Crystal  Space group  Method  Average electron effective mass [m0]
Tl2CdI4Cl2  C2/m  ML-r2SCAN+U+rVV10  0.6
C12H17AlK4O18  P-1  ML-r2SCAN+rVV10  10
Cr2Al2Mg3S9  Fd-3m  ML-r2SCAN meta-GGA  1.0
Ba5Sb3F  I4/mcm  ML-r2SCAN+rVV10  0.6
Ho6Al2Bi2S15  I-4m2  ML-r2SCAN+rVV10  1.1
ReLi3N3  P21/c  ML-r2SCAN meta-GGA  2.0
Fe2Te3O8  C2/c  ML-r2SCAN+U  2.7
Be15SrO16  P3  ML-r2SCAN meta-GGA  0.6
SbGa3O6  P21/m  ML-r2SCAN meta-GGA  0.9
Ba3SrTe4Pb4O24  Imm2  ML-r2SCAN meta-GGA  0.4
KSbTcCl6  P312  ML-r2SCAN+U+rVV10  11
CuSi2P3  Cmc21  ML-r2SCAN meta-GGA  0.4